Estimated by a model fitted to DFT

Q: What does ML-r2SCAN+rVV10 give for I4/mcm Co2B(101) on Immm RbO(001) (remark: this method failed a lab check: work of separation)?
A: The work of separation is 0.44 J/m².

Task: estimate the ML-r2SCAN+rVV10 result for BaAg₂ (121) (Imma)/HoHg (110) (Pm-3m).
Answer: work of separation 1.53 J/m²

Task: estimate the ML-r2SCAN+rVV10 result for Pm-3m ScAl3(111) on Pnma GeSe(100) (remark: this method failed a lab check: work of separation).
Answer: work of separation 0.93 J/m²

Q: What does ML-r2SCAN+rVV10 give for Ti (0001)/SrO (001) (remark: this method failed a lab check: a work of adhesion's change between two substrates)?
A: The work of separation is 1.54 J/m².

Q: What does ML-r2SCAN+rVV10 give for MgAu (100) (Pm-3m)/K₂PtCl₆ (100) (Fm-3m) (remark: this method failed a lab check: work of separation)?
A: The work of separation is 0.55 J/m².

Q: What does ML-r2SCAN+rVV10 give for Cu₃Au (111)/Sc-terminated ScB₂ (0001) (remark: this method has passed no lab check, and failed one on pairs that react)?
A: The work of separation is 3.43 J/m².

Task: estimate the ML-r2SCAN+rVV10 result for NbGe₂ (0001) (P6₂22)/HfB₂ (0001) (P6/mmm).
Answer: work of separation 4.7 J/m²

Q: What does ML-r2SCAN+rVV10 give for Mo₂C (101) (Pbcn)/MoO₃ (100) (Pnma) (remark: this method failed a lab check: work of separation)?
A: The work of separation is 2.51 J/m².

Q: What does ML-r2SCAN+rVV10 give for Nb₅Si₃ (101) (I4/mcm)/Pd₅B₂ (100) (C2/c)?
A: The work of separation is 4.15 J/m².

Q: What does ML-r2SCAN+rVV10 give for CoSi (110) (P2₁3)/CuGaSe₂ (101) (I-42d) (remark: this method failed a lab check: work of separation)?
A: The work of separation is 1.4 J/m².

Task: estimate the ML-r2SCAN+rVV10 result for Ti₂InN (0001) (P6₃/mmc)/Rb₂PtS₂ (011) (Immm) (remark: this method failed a lab check: work of separation).
Answer: work of separation 1.97 J/m²

Task: estimate the ML-r2SCAN+rVV10 result for TaB₂ (10-11) (P6/mmm)/Nb₂Se₃ (10-1) (P2₁/m).
Answer: work of separation 0.82 J/m²

Task: estimate the ML-r2SCAN+rVV10 result for Na (110) (Im-3m)/Ti₃InN (100) (Pm-3m).
Answer: work of separation 0.98 J/m²

Task: estimate the ML-r2SCAN+rVV10 result for RbI (110) (Fm-3m)/CaZnF₄ (112) (I4₁/a).
Answer: work of separation 0.4 J/m²

Task: estimate the ML-r2SCAN+rVV10 result for P63/mmc Nb4AlC3(0001) on I4/mmm In(101).
Answer: work of separation 3.16 J/m²

Task: estimate the ML-r2SCAN+rVV10 result for Ca (111) (Fm-3m)/CaAgP (0001) (P-62m) (remark: this method failed a lab check: work of separation).
Answer: work of separation 1 J/m²